Rough figures, taken from calculations and perturbed at random.

The short answer is that the approximate r2SCAN+rVV10 work of separation for a film of SrZnF4 (112) (I4_1/a) on Ba2ZrS4 (110) (I4/mmm) is 1.11 J/m².
With the approximate r2SCAN+rVV10 functional, the work of separation for a CuAu (101) coating on SnO2 (101) (remark: this method failed a lab check: a work of adhesion's change between two substrates) works out to about 1.61 J/m².
Next is a film of AgCuS (100) (Cmcm) on LaNbO4 (22-1) (C2/c), where approximate r2SCAN+rVV10 puts the work of separation at 1.0 J/m².
The approximate r2SCAN+rVV10 functional places the work of separation for Pb(111) on C(111) (diamond structure) (remark: this method failed its lab check) at about 0.5 J/m².
The approximate r2SCAN+rVV10 work of separation for a film of NbN (100) (Fm-3m) on BaTiO3 (100) (P4mm) (remark: this method failed a lab check: work of separation) is about 2.55 J/m².
For a film of Ga2AsP (100) (P-4m2) [zincblende (110)] on SrZrO3 (010) (Pnma), the work of separation expected from approximate r2SCAN+rVV10 is 0.93 J/m².
Question: For P42/n Zr3Si(110) on P63/mmc Cd(0001), what is the work of separation in approximate r2SCAN+rVV10? Answer: 2.19 J/m².
Result for a film of Mo2N (100) (I4_1/amd) on YNi2 (111) (Fd-3m), approximate r2SCAN+rVV10 level, work of separation: 2.8 J/m².
The work of separation that approximate r2SCAN+rVV10 assigns to a film of RuO2 (101) (P4_2/mnm) on Ir3Si (101) (I4/mcm) is about 1.93 J/m².
The work of separation that approximate r2SCAN+rVV10 assigns to a film of MoSi2 (001) (I4/mmm) on YScO3 (001) (Pnma) (remark: this method failed a lab check: work of separation) is about 2.36 J/m².
Property: work of separation; system: P63/mmc CuAlO2(10-10) on Fm-3m AgBr(100); approximate r2SCAN+rVV10 value: about 0.4 J/m².
In approximate r2SCAN+rVV10, the work of separation associated with a Co (0001) coating on tetragonal zirconia-type ZrO2 (001) (remark: this method failed a lab check: a work of adhesion's change between two substrates) is 1.29 J/m².
Q: What is the approximate r2SCAN+rVV10 work of separation for a film of CrCl3 (0001) (R-3) on OsAs2 (010) (Pnnm)? A: 0.45 J/m².
Approximate r2SCAN+rVV10 | a film of Pt2Si (101) (I4/mmm) on Al2O3 (100) (C2/m) (remark: this method failed a lab check: work of separation) | work of separation | 0.9 J/m²
Based on approximate r2SCAN+rVV10, the work of separation for a film of Cu3TaTe4 (110) (P-43m) on AlSb (110) (F-43m) is estimated at 0.5 J/m².
The value we adopt for the approximate r2SCAN+rVV10 work of separation of a film of LaMg2 (111) (Fd-3m) on 6H SiC (0001)B (remark: this method failed a lab check: work of separation) is about 3.65 J/m².
